Rough figures, taken from calculations and perturbed at random

diamond cubic silicon, complex of an interstitial C atom and an interstitial F atom by approximate HSE06 hybrid DFT => binding energy (positive if they attract) (between neutral defects) 2.64 eV
diamond-cubic germanium [Fd3̄m, cubic], complex of substitutional Ga and substitutional Sn by approximate HSE06 hybrid DFT => binding energy (positive if they attract) (Ga_Ge(-1) + Sn_Ge(0) → Ga_Ge–Sn_Ge(-1)) 0.04 eV
wurtzite zinc oxide, complex of an Ag substitutional on Zn and a S substitutional on O by approximate HSE06 hybrid DFT => binding energy (positive if they attract) (Ag_Zn(0) + S_O(0) → Ag_Zn–S_O(0)) 0.87 eV
4H-silicon carbide, complex of a B substitutional on Si and a vanadium substitutional on Si by approximate HSE06 hybrid DFT => binding energy (positive if they attract) (Fermi level at mid-gap) -0.26 eV